Values estimated by a neural network:

rhombohedral Rb2K2CdSb2 [R-3m, no. 166] | ML-r2SCAN + SOC | spin splitting of the valence band 0.00 meV
monoclinic K2Rb2P3Au3 [C2/c, no. 15] | ML-r2SCAN + SOC | spin splitting of the valence band 0.00 meV
monoclinic Li3PaSn2Te6 [Pm, no. 6] | ML-r2SCAN + SOC | spin splitting of the valence band 52.25 meV
AcAlMoS6 [P312] | ML-r2SCAN + SOC | spin splitting of the valence band 24.39 meV
orthorhombic BrF5 [Cmc2_1, no. 36] | ML-r2SCAN + SOC | spin splitting of the valence band 3.18 meV
hexagonal Pb2AcBr2F5 [P6_3/mmc, no. 194] | ML-r2SCAN + SOC | spin splitting of the valence band 0.00 meV
rhombohedral Ba4Nd2Ti3Nb2O18 [R-3m, no. 166] | ML-r2SCAN + SOC | spin splitting of the valence band 0.00 meV
monoclinic Sr14H24O2 [P2_1, no. 4] | ML-r2SCAN + SOC | spin splitting of the valence band 0.08 meV
hexagonal LaSc3(AlO3)4 [P6_322, no. 182] | ML-r2SCAN + SOC | spin splitting of the valence band 0.09 meV
orthorhombic BaTa6O16 [Ccce, no. 68] | ML-r2SCAN + SOC | spin splitting of the valence band 0.00 meV
trigonal NaY3Tl3RhSe8 [P-3m1, no. 164] | ML-r2SCAN + SOC | spin splitting of the valence band 0.00 meV
monoclinic ordered LaBr0.75Cl0.25N [P2_1/m, no. 11] | ML-r2SCAN + SOC | spin splitting of the valence band 0.00 meV
triclinic CsCdLaF6 [P1, no. 1] | ML-r2SCAN + SOC | spin splitting of the valence band 6.93 meV
monoclinic Rb2TlPaS4 [P2/m, no. 10] | ML-r2SCAN + SOC | spin splitting of the valence band 0.00 meV
tetragonal ScHf(CN2)2N [I4/mmm, no. 139] | ML-r2SCAN + SOC | spin splitting of the valence band 0.00 meV
monoclinic C7H7BrSe [P2_1/m, no. 11] | ML-r2SCAN + SOC | spin splitting of the valence band 0.00 meV
cubic MgZrF6 [Fm-3m, no. 225] | ML-r2SCAN + SOC | spin splitting of the valence band 0.00 meV
trigonal W3Se4S2 [P3m1, no. 156] | ML-r2SCAN + SOC | spin splitting of the valence band 86.94 meV
cubic K2LiLuF6 [Fm-3m, no. 225] | ML-r2SCAN + SOC | spin splitting of the valence band 0.00 meV
YIrO3 [Ama2] | ML-r2SCAN + SOC | spin splitting of the valence band 40.16 meV
tetragonal Li7O2I2Br [I4/mmm, no. 139] | ML-r2SCAN + SOC | spin splitting of the valence band 0.00 meV
triclinic C14H15Bi5S [P-1, no. 2] | ML-r2SCAN + SOC | spin splitting of the valence band 0.00 meV
monoclinic CsKTiSe2Te [C2/m, no. 12] | ML-r2SCAN + SOC | spin splitting of the valence band 0.00 meV
Zn2Al2PN5 [P1] | ML-r2SCAN + SOC | spin splitting of the valence band 0.81 meV
monoclinic RuB4O4I2 [C2/c, no. 15] | ML-r2SCAN + SOC | spin splitting of the valence band 0.00 meV
triclinic Ti2SnO5 [P-1, no. 2] | ML-r2SCAN + SOC | spin splitting of the valence band 0.00 meV
tetragonal HgGa2S4 [I-4, no. 82] | ML-r2SCAN + SOC | spin splitting of the valence band 1.38 meV
trigonal CaSn(PO4)2 [P-3, no. 147] | ML-r2SCAN + SOC | spin splitting of the valence band 0.00 meV
monoclinic C11H13BrO [P2_1, no. 4] | ML-r2SCAN + SOC | spin splitting of the valence band 0.04 meV
Rb9CaAg3Sn4Te11 [R-3c] | ML-r2SCAN + SOC | spin splitting of the valence band 0.00 meV
Zr2FePdSb2 [I-42d] | ML-r2SCAN + SOC | spin splitting of the valence band 0.09 meV
triclinic CH6SrN2O10Re2 [P-1, no. 2] | ML-r2SCAN + SOC | spin splitting of the valence band 0.00 meV